Estimated by a model fitted to DFT

Formula & Functional & Remark & Work of separation [J/m²] \\
\hline
Fm-3m Au(111) on I4/mmm Ba2ZrO4(001) & ML-r2SCAN+rVV10 & this method failed a lab check: work of separation & 0.73 \\
Mg(10-10) deposited on BiOI(001) & ML-r2SCAN+rVV10 & this method failed a lab check: work of separation & 0.32 \\
ScPt(111) deposited on CoSn(10-10) & ML-r2SCAN+rVV10 & - & 3.02 \\
C2/m TiO(201) on Pm-3m BaSnO3(100) & ML-r2SCAN+rVV10 & this method failed a lab check: work of separation & 3.19 \\
TiIr3(100) deposited on Bi2Al4O9(010) & ML-r2SCAN+rVV10 & this method failed a lab check: work of separation & 1.29 \\
P63/mmc Ti(10-11) on R-3m Ti8C5(01-15) & ML-r2SCAN+rVV10 & - & 4.44 \\
P63mc ZnS(0001)A on R-3m RbNdO2(0001) & ML-r2SCAN+rVV10 & - & 0.43 \\
SrCl2(111) deposited on Sb2Te3(0001) & ML-r2SCAN+rVV10 & - & 0.19 \\
Rh(111) on Mo-ended Mo2B(001) (CuAl2 structure) & ML-r2SCAN+rVV10 & this method has passed no lab check, and failed one on pairs that react & 5.76 \\
Fm-3m Pt(100) on I4/mcm Nb5Si3(110) & ML-r2SCAN+rVV10 & - & 5.7 \\
BaBiO3(111) deposited on cubic ZrO2(110) & ML-r2SCAN+rVV10 & - & 1.95 \\
ZrRu(100) deposited on Ni3P(110) & ML-r2SCAN+rVV10 & - & 3.86 \\
Na(100) deposited on Ti3InN(100) & ML-r2SCAN+rVV10 & - & 0.86 \\
InN(10-10) deposited on InGaN2(100) [wurtzite (11-20)] & ML-r2SCAN+rVV10 & - & 1.79 \\
Hf5Ge3(10-10) deposited on Ge(110) & ML-r2SCAN+rVV10 & this method failed a lab check: work of separation & 3.05 \\
Sn(100)/TiAl-ended Ti3AlN(001) (antiperovskite type) stack & ML-r2SCAN+rVV10 & this method has passed no lab check, and failed one on pairs that react & 2.18 \\
LuRh2(111) deposited on TmTl(100) & ML-r2SCAN+rVV10 & - & 3.87 \\
I41/amd WB(001) on Fm-3m Au(100) & ML-r2SCAN+rVV10 & - & 2.71 \\
Ni(001) on V2C(110) (ζ-Fe2N structure) & ML-r2SCAN+rVV10 & this method has passed no lab check, and failed one on pairs that react & 4.58 \\
Fm-3m VN(100) on P42/n Nb3Si(100) & ML-r2SCAN+rVV10 & - & 2.84 \\
Fd-3m YNi2(111) on P63/mmc ZrNi3(0001) & ML-r2SCAN+rVV10 & - & 3.93 \\
W(110)/LaInO3(010) (orthorhombic perovskite type) stack & ML-r2SCAN+rVV10 & this method failed a lab check: a work of adhesion's change between two substrates & 2.87 \\
Sr3SnO(110) deposited on ScTaO4(010) & ML-r2SCAN+rVV10 & this method failed a lab check: work of separation & 0.94 \\
SrTiN2(001) deposited on La3TaO7(100) & ML-r2SCAN+rVV10 & - & 0.97 \\